Estimated by a model fitted to DFT

With ML-r2SCAN+rVV10, we obtain for antifluorite Ir2P(111) covered by hexagonal ZrNi3(0001) a work of separation W_sep of 3.9 J m⁻².
With ML-r2SCAN+rVV10, we obtain for P4/mmm BaNb4O6(100) on Fd-3m Ge(100) (remark: this method failed a lab check: work of separation) a work of separation W_sep of 2.5 J m⁻².
Calculations on cubic LuPd(110) covered by Co2Si-type Ni2Ge(101) with ML-r2SCAN+rVV10 yield a work of separation W_sep of 3 J m⁻².
Calculations on orthorhombic CaSO4(100) covered by tetragonal LuVO4(100) with ML-r2SCAN+rVV10 yield a work of separation W_sep of 1.2 J m⁻².
Calculations on α-Ta(110) covered by CuAu-I-type MnPt(101) with ML-r2SCAN+rVV10 yield a work of separation W_sep of 4.5 J m⁻².
Calculations on L12 NbRh3(100) covered by hexagonal PtSn(10-11) with ML-r2SCAN+rVV10 yield a work of separation W_sep of 3.6 J m⁻².
With ML-r2SCAN+rVV10, we obtain for cubic CdS(110) covered by α-Ti2Se(100) (remark: this method failed a lab check: work of separation) a work of separation W_sep of 2.1 J m⁻².
With ML-r2SCAN+rVV10, we obtain for cubic LaNi2(111) covered by rhombohedral Sb(0001) a work of separation W_sep of 1.7 J m⁻².
With ML-r2SCAN+rVV10, we obtain for CoAl(110) on Ti-ended Ti2SC(0001) (211 MAX structure) (remark: this method has passed no lab check, and failed one on pairs that react) a work of separation W_sep of 4.6 J m⁻².
With ML-r2SCAN+rVV10, we obtain for rhombohedral perovskite LaCuO3(10-14) covered by CsCl-type ErMg(110) a work of separation W_sep of 6.5 J m⁻².
Calculations on H-phase Ti2AlN(0001) covered by body-centered cubic Li(100) with ML-r2SCAN+rVV10 yield a work of separation W_sep of 2.1 J m⁻².
With ML-r2SCAN+rVV10, we obtain for R-3m NaYS2(0001) on I41/amd YPO4(100) a work of separation W_sep of 0.4 J m⁻².
Calculations on cubic GaSb(110) covered by face-centered cubic Pb(100) with ML-r2SCAN+rVV10 (remark: this method failed a lab check: work of separation) yield a work of separation W_sep of 0.6 J m⁻².
With ML-r2SCAN+rVV10, we obtain for hexagonal Tc(10-11) covered by rhombohedral Sb(0001) a work of separation W_sep of 2.2 J m⁻².
Calculations on trigonal CaI2(0001) covered by monoclinic NiPS3(001) with ML-r2SCAN+rVV10 yield a work of separation W_sep of 0.2 J m⁻².
With ML-r2SCAN+rVV10, we obtain for TiAl(101)/VSi-terminated V3Si(001) (remark: this method has passed no lab check, and failed one on pairs that react) a work of separation W_sep of 4.2 J m⁻².
Calculations on tetragonal Zr3GeO8(001) covered by cubic BeS(110) with ML-r2SCAN+rVV10 yield a work of separation W_sep of 1.1 J m⁻².
With ML-r2SCAN+rVV10, we obtain for TiO2(101) (P42/mnm) covered by hexagonal MnAs(10-10) (remark: this method failed a lab check: work of separation) a work of separation W_sep of 0.5 J m⁻².
With ML-r2SCAN+rVV10, we obtain for P63/mmc Cr2AlC(0001) on Fd-3m Si(110) (remark: this method failed a lab check: work of separation) a work of separation W_sep of 4.1 J m⁻².
With ML-r2SCAN+rVV10, we obtain for Fe(110)/ZrO2-terminated BaZrO3(001) (remark: this method failed a lab check: a work of adhesion's change between two substrates) a work of separation W_sep of 1.6 J m⁻².
With ML-r2SCAN+rVV10, we obtain for trigonal BaMg2P2(0001) covered by tetragonal Sr2ZnN2(001) a work of separation W_sep of 1.3 J m⁻².
With ML-r2SCAN+rVV10, we obtain for SiO2(100) (I-42d) covered by tetragonal Sr4As2O(001) a work of separation W_sep of 1.7 J m⁻².
Calculations on α-Al(100) covered by D03-ordered Fe3Al(110) with ML-r2SCAN+rVV10 yield a work of separation W_sep of 3.2 J m⁻².
Calculations on Pm-3m HoHg(100) on C2221 Y3TaO7(010) with ML-r2SCAN+rVV10 (remark: this method failed a lab check: work of separation) yield a work of separation W_sep of 1.9 J m⁻².